# Output of a DFT surrogate

compound, symmetry, case, theory, remark, result
amorphous Si76Mg24 oxynitride with 11% N, -, -, ML-r2SCAN+rVV10, a learned potential made the glass, modulus of elasticity 92 GPa
monoclinic Ti5VN6, C2/m, "neutral vacant nitrogen site (Va_N), N-rich regime", ML-r2SCAN, -, formation energy E_f 2.97 eV
Ac, P63/mmc, dilute Y solute, ML-r2SCAN, -, impurity solution energy relative to its pure element 0.29 eV
Os3Be–a-Al2O3 interface, -, -, ML-r2SCAN, a learned potential made the glass, unrelaxed W_sep 2.26 J/m2
tetragonal LuMgSbO, P4/nmm, "neutral vacant magnesium site (VMg), Mg-rich regime", ML-r2SCAN, -, formation energy E_f 1.58 eV
monoclinic NaSr15Cu8O24 (001) surface, C2, -, ML-r2SCAN, -, surface energy per unit area 0.78 J/m2
PbZr3O8, P2, -, "an ML model of a calculation of effective masses (r2SCAN on HSE06's structure, without spin-orbit coupling)", -, average hole effective mass 3.9 mₑ
rhombohedral PdAu3H, R-3m, -, ML-r2SCAN, -, plasma frequency 7.24 eV
monoclinic SrZnS2 (11-3) surface, P21/c, from the bulk band edges, ML-HSE06, -, ionization potential 5.54 eV
Ge4CSe6, Cc, -, ML-r2SCAN, -, electronic part of the relative permittivity at the r²SCAN level 7.25
PbZrO3/Ca0.5Pb0.5SnO3 heterojunction on PbSnO3(001), -, -, an ML model of a dielectric-dependent hybrid + SOC, this method failed a lab check, valence band discontinuity ΔE_v (positive if higher in PbZrO3) 0.21 eV
tetragonal SrMg2Ag9, P4/mbm, -, ML-r2SCAN, -, ΔE_f -0.13 eV atom⁻¹